README: all listed values are machine-learned estimates of what the stated method would give and should not be cited as calculations or measurements. Some random noise has been added.

What does estimated r2SCAN+rVV10 give for the film-substrate work of separation (including relaxation, with the impurity remaining on the surface where it is more stable) of scheelite-type SrMoO4(001) coated with Ni(111), with H at 9.5 atoms per nm² at the boundary (remark: this method failed a lab check: a work of adhesion's change between two substrates)? 0.5 J/m2.
Based on estimated r2SCAN, the work of separation after relaxation for NiAl(110) on HfN(001) (rock salt structure) with a sheet density of 7.6e14 Cl atoms per cm² between them (remark: not checked against measurements) is estimated at about 0.1 J/m2.
In this work, the relaxed separation work (lower of the values for leaving the impurity on the film or on the substrate) for Cu3Au(111) deposited over 3.3 atoms/nm² of H on AlF3(10-10) (rhombohedral trifluoride structure) (remark: this method failed a lab check: a work of adhesion's change between two substrates) at the estimated r2SCAN+rVV10 level is 0.26 J/m².
The short answer is that the estimated r2SCAN relaxed film-substrate work of separation for a film of Ag(111) on TiO2(110) (rutile structure) with O at a dose of 5.2e14 cm^-2 at the interface (remark: not checked against measurements) is 1.44 J/m2.
In this work, the film-substrate work of separation (including relaxation, with the impurity remaining on the surface where it is more stable) for the NiAl(110)-on-K-ended KMgF3(001) (cubic perovskite structure) interface carrying 9.6 atoms/nm² of Mg (remark: not checked against measurements) at the estimated r2SCAN level is about 0.20 J/m2.
Checked the estimated r2SCAN+rVV10 relaxed work of separation (impurity left on the energetically preferred surface) for the interface between Os(0001) and YF3(001) (β-YF3 structure) containing 2.3 F atoms per square nanometre (remark: this method failed a lab check: a work of adhesion's change between two substrates) and got about 0.78 J/m2.
[estimated r2SCAN+rVV10] The separation energy per unit area (after relaxation, impurity kept on the side that minimizes the energy) for the Ce(111)/C54-type TiSi2(111) stack with B at 1 monolayer coverage between the layers (remark: this method has passed no lab check, and failed one on pairs that react) is 2.9 J/m².
In estimated r2SCAN, the relaxed work of separation (cost per unit area of detaching the film, with the impurity on the more favourable face) associated with the Au(001)/CrB-type VB(111) boundary decorated with N at an areal density of 3.8 nm^-2 (remark: not checked against measurements) is 1.6 J/m2.
For a film of Rh(001) on spinel-type MgGa2O4(001) with 5.8 atoms of Al per square nanometre at the interface (remark: this method failed a lab check: a work of adhesion's change between two substrates), the impurity-modified work of separation expected from estimated r2SCAN+rVV10 is 2.1 J/m2.
Turning to the Pt(111)/corundum-type In2O3(11-20) boundary decorated with H impurities at 3.3e14 cm⁻² (remark: this method failed a lab check: a work of adhesion's change between two substrates), the estimated r2SCAN+rVV10 relaxed interfacial work of separation amounts to 1.1 J/m².
